Surrogate-model predictions

low quartz (O₂Si), copper–magnesium complex (Cu_{Si}–Mg_{Si})
functional: surrogate HSE06
remark: shallow levels aren't counted
trap level Et − Ev (−4/−2): 4.75 eV

α-quartz GeO₂ (space group P3₁21), indium–selenium complex (In_{Ge}–Se_{O})
functional: surrogate HSE06
remark: shallow levels aren't counted
trap level Et − Ev (0/+1): 2.06 eV

fluorite CaF₂, carbon–tungsten complex (C_{F}–W_{Ca})
functional: ML-HSE06
remark: shallow levels aren't counted
trap level Et − Ev (−3/−2): 9.11 eV

α-Al₂O₃ (space group R-3c), strontium–oxygen complex (Sr_{Al}–Oᵢ)
functional: ML-estimated HSE06
remark: shallow levels aren't counted
trap level Et − Ev (−3/−1): 4.65 eV

cubic O₃Y₂ (space group Ia-3), iron–scandium complex (Fe_{Y}–Sc_{Y})
functional: ML-estimated HSE06
remark: shallow levels aren't counted
trap level Et − Ev (+2/+3): 0.13 eV

Si, vacancy–chromium complex (Vac_{Si}–Crᵢ)
functional: ML-predicted HSE06
remark: shallow levels aren't counted
trap level Et − Ev (−1/0): 0.75 eV

monoclinic ZrO2 (space group P21/c), La on Zr's site next to interstitial K
functional: estimated HSE06
remark: shallow levels aren't counted
trap level Et − Ev (+1/+2): 0.3 eV

GaSb, chlorine–oxygen complex (Cl_{Sb}–Oᵢ)
functional: surrogate HSE06
remark: shallow levels aren't counted
trap level Et − Ev (0/+2): 0.35 eV

C (space group Fd-3m), phosphorus–chlorine complex (P_{C}–Clᵢ)
functional: ML-estimated HSE06
remark: shallow levels aren't counted
trap level Et − Ev (0/+1): 2.95 eV

wurtzite AlN (space group P63mc), Mg on Al's site next to Ta on Al's site
functional: ML-HSE06
remark: shallow levels aren't counted
trap level Et − Ev (0/+1): 4.05 eV

3C-SiC (space group F-43m), C on Si's site next to Zn on Si's site
functional: surrogate HSE06
remark: shallow levels aren't counted
trap level Et − Ev (−2/−1): 1.34 eV

o-HfO₂ (space group Pca2₁), molybdenum–molybdenum complex (Mo_{Hf}–Mo_{Hf})
functional: ML-HSE06
remark: shallow levels aren't counted
trap level Et − Ev (−2/−1): 4.6 eV

zinc-blende Si₀.₅Ge₀.₅, aluminum–vacancy complex (Al_{Si}–Vac_{Si}), modeled as an ordered alloy
functional: ML-predicted HSE06
remark: shallow levels aren't counted
trap level Et − Ev (−1/0): 0.38 eV

bromellite (BeO), arsenic–carbon complex (As_{Be}–C_{Be})
functional: ML-HSE06
remark: shallow levels aren't counted
trap level Et − Ev (+3/+4): 1.32 eV

c-In₂O₃, molybdenum–molybdenum complex (Mo_{In}–Mo_{In})
functional: surrogate HSE06
remark: shallow levels aren't counted
trap level Et − Ev (+3/+4): 1.59 eV

beta-Si3N4 (space group P63/m), C on Si's site next to I on N's site
functional: ML-HSE06
remark: shallow levels aren't counted
trap level Et − Ev (−2/0): 4.38 eV

HfSiO4 (space group I41/amd), P on O's site next to Se on O's site
functional: ML-HSE06
remark: shallow levels aren't counted
trap level Et − Ev (+3/+5): 1.56 eV

N₂OSi₂ (space group Cmc2₁), sulfur–chromium complex (S_{N}–Crᵢ)
functional: surrogate HSE06
remark: shallow levels aren't counted
trap level Et − Ev (+2/+3): 0.46 eV

h-BN (space group P63/mmc), B on N's site next to interstitial Cl
functional: ML-HSE06
remark: shallow levels aren't counted
trap level Et − Ev (0/+1): 1.84 eV

HfZrO4 (space group Pc), Te on O's site next to Y on Zr's site, an ordered alloy
functional: estimated HSE06
remark: shallow levels aren't counted
trap level Et − Ev (−3/−1): 5.32 eV

β-Ga₂O₃ (space group C2/m), arsenic–germanium complex (As_{Ga}–Ge_{Ga})
functional: ML-predicted HSE06
remark: shallow levels aren't counted
trap level Et − Ev (+1/+3): 2.54 eV

alpha-OSn (space group P4/nmm), boron–strontium complex (B_{Sn}–Sr_{Sn})
functional: surrogate HSE06
remark: shallow levels aren't counted
trap level Et − Ev (0/+1): 0.42 eV

GaP, iodine–vacancy complex (I_{P}–Vac_{P})
functional: ML-HSE06
remark: shallow levels aren't counted
trap level Et − Ev (+1/+3): 0.45 eV

cubic O₃Sc₂ (space group Ia-3), fluorine–titanium complex (F_{O}–Ti_{Sc})
functional: ML-estimated HSE06
remark: shallow levels aren't counted
trap level Et − Ev (−1/0): 5.6 eV

rutile TiO2 (space group P42/mnm), K on Ti's site next to interstitial N
functional: surrogate HSE06
remark: shallow levels aren't counted
trap level Et − Ev (+2/+3): 0.53 eV

Ge, manganese–nitrogen complex (Mn_{Ge}–N_{Ge})
functional: ML-HSE06
remark: shallow levels aren't counted
trap level Et − Ev (−2/0): 0.68 eV

wurtzite GaN (space group P63mc), C on Ga's site next to interstitial Fe
functional: ML-predicted HSE06
remark: shallow levels aren't counted
trap level Et − Ev (+2/+3): 0.93 eV

CuAu-type In₀.₅Ga₀.₅As, fluorine–tin complex (F_{As}–Sn_{Ga}), modeled as an ordered alloy
functional: estimated HSE06
remark: shallow levels aren't counted
trap level Et − Ev (0/+1): 0.63 eV

hexagonal La₂O₃, aluminum–carbon complex (Al_{La}–Cᵢ)
functional: ML-estimated HSE06
remark: shallow levels aren't counted
trap level Et − Ev (−2/0): 3.71 eV

zircon-type O₄SiZr, beryllium–iodine complex (Be_{Si}–I_{O})
functional: ML-estimated HSE06
remark: shallow levels aren't counted
trap level Et − Ev (−1/+1): 2 eV